Estimates for ideal, clean interfaces

{"formula": "F-43m ZnSe(100) on Pnma SrZrO3(010)", "xc": "estimated r²SCAN+rVV10", "work of separation [J/m²]": 1.19}
{"formula": "LaMg3(110) (Fm-3m) grown on zirconia(110) (Pca21)", "xc": "estimated r²SCAN+rVV10", "remark": "this method failed a lab check: work of separation", "work of separation [J/m²]": 1.92}
{"formula": "MgCu2(110) (Fd-3m) grown on scandium aluminate (100) (Pnma)", "xc": "estimated r²SCAN+rVV10", "remark": "this method failed a lab check: work of separation", "work of separation [J/m²]": 1.68}
{"formula": "Ba3GeO(010) (Pnma) grown on K3OI(100) (Pm-3m)", "xc": "estimated r²SCAN+rVV10", "work of separation [J/m²]": 0.9}
{"formula": "lithium antimonide (110) (Fm-3m) grown on RbLaO2(10-14) (R-3m)", "xc": "estimated r²SCAN+rVV10", "work of separation [J/m²]": 0.53}
{"formula": "erbium antimonide (100) (Fm-3m) grown on HoRh(110) (Pm-3m)", "xc": "estimated r²SCAN+rVV10", "work of separation [J/m²]": 1.76}
{"formula": "copper indium sulfide (110) (I-42d) grown on beryllium telluride (110) (F-43m)", "xc": "estimated r²SCAN+rVV10", "work of separation [J/m²]": 1.3}
{"formula": "iron platinum (101) (P4/mmm) grown on aluminum tantalate (010) (Pbcn)", "xc": "estimated r²SCAN+rVV10", "remark": "this method failed a lab check: work of separation", "work of separation [J/m²]": 1.2}
{"formula": "zinc telluride (100) (F-43m) grown on barium hydride (001) (Pnma)", "xc": "estimated r²SCAN+rVV10", "work of separation [J/m²]": 0.78}
{"formula": "Cmcm TiSi2(021) on Fd-3m C(110)", "xc": "estimated r²SCAN+rVV10", "remark": "this method failed a lab check: work of separation", "work of separation [J/m²]": 3.58}
{"formula": "osmium(0001)/titanium disilicide (111) (C54 type) stack", "xc": "estimated r²SCAN+rVV10", "remark": "this method has passed no lab check, and failed one on pairs that react", "work of separation [J/m²]": 4.14}
{"formula": "ScNiBi(100) (F-43m) grown on germanium telluride (110) (Fm-3m)", "xc": "estimated r²SCAN+rVV10", "work of separation [J/m²]": 1.44}
{"formula": "Ni3Ge(111) (Pm-3m) grown on tin diselenide (0001) (P-3m1)", "xc": "estimated r²SCAN+rVV10", "remark": "this method failed a lab check: work of separation", "work of separation [J/m²]": 1.47}
{"formula": "chromium(110)/Sn-ended 211 MAX-structured titanium tin carbide (0001) stack", "xc": "estimated r²SCAN+rVV10", "remark": "this method has passed no lab check, and failed one on pairs that react", "work of separation [J/m²]": 3.1}
{"formula": "cobalt(10-11) (P63/mmc) grown on Ta2Se3(10-1) (P21/m)", "xc": "estimated r²SCAN+rVV10", "work of separation [J/m²]": 1.55}
{"formula": "Fm-3m Co2MnAl(110) on Fm-3m AgBr(110)", "xc": "estimated r²SCAN+rVV10", "remark": "this method failed a lab check: work of separation", "work of separation [J/m²]": 1.55}
{"formula": "LaRh(001) (Cmcm) grown on silver subfluoride (10-10) (P-3m1)", "xc": "estimated r²SCAN+rVV10", "work of separation [J/m²]": 2.94}
{"formula": "Cmc21 MoP2(111) on Pm-3m RuAl(100)", "xc": "estimated r²SCAN+rVV10", "work of separation [J/m²]": 5.04}
{"formula": "tin(100) (I41/amd) grown on tantalum monoboride (001) (Cmcm)", "xc": "estimated r²SCAN+rVV10", "work of separation [J/m²]": 2.67}
{"formula": "tungsten(110) (Pm-3n) grown on Sc5Ge3(10-10) (P63/mcm)", "xc": "estimated r²SCAN+rVV10", "work of separation [J/m²]": 3.63}
{"formula": "tungsten monoboride (001) (I41/amd) grown on Ti5Al2C3(0001) (R-3m)", "xc": "estimated r²SCAN+rVV10", "work of separation [J/m²]": 5.31}
{"formula": "Pt6Si5(001) (P21/m) grown on LaRh2(111) (Fd-3m)", "xc": "estimated r²SCAN+rVV10", "work of separation [J/m²]": 3.23}
{"formula": "LaPd3(100) (Pm-3m) grown on lanthanum yttrium oxide (100) (Pnma)", "xc": "estimated r²SCAN+rVV10", "remark": "this method failed a lab check: work of separation", "work of separation [J/m²]": 1.28}
{"formula": "lanthanum dihydride (111) (Fm-3m) grown on tantalum disulfide (0001) (P63/mmc)", "xc": "estimated r²SCAN+rVV10", "work of separation [J/m²]": 2.28}
{"formula": "technetium(10-11) (P63/mmc) grown on terbium(10-10) (P63/mmc)", "xc": "estimated r²SCAN+rVV10", "work of separation [J/m²]": 3.91}
{"formula": "Im-3m Nb(110) on Fm-3m K2S(111)", "xc": "estimated r²SCAN+rVV10", "remark": "this method failed a lab check: work of separation", "work of separation [J/m²]": 0.4}
{"formula": "dinickel germanide (100) (Pnma) grown on MnIr(112) (P4/mmm)", "xc": "estimated r²SCAN+rVV10", "work of separation [J/m²]": 3.82}
{"formula": "Pnma Nb2C(201) on Pnma NiGe(001)", "xc": "estimated r²SCAN+rVV10", "work of separation [J/m²]": 3.41}
{"formula": "zinc gallium telluride (100) (I-4) grown on lanthanum fluoride selenide (10-10) (P63/mmc)", "xc": "estimated r²SCAN+rVV10", "work of separation [J/m²]": 0.31}
{"formula": "tin(IV) fluoride (001) (I4/mmm) grown on RbPrSe2(10-14) (R-3m)", "xc": "estimated r²SCAN+rVV10", "work of separation [J/m²]": 0.48}
{"formula": "yttrium hexaboride (111) (Pm-3m) grown on dysprosium dihydride (111) (Fm-3m)", "xc": "estimated r²SCAN+rVV10", "work of separation [J/m²]": 1.7}
{"formula": "palladium(001)/SrO-ended cubic perovskite-structured strontium titanate (001) stack", "xc": "estimated r²SCAN+rVV10", "remark": "this method failed a lab check: a work of adhesion's change between two substrates", "work of separation [J/m²]": 1.18}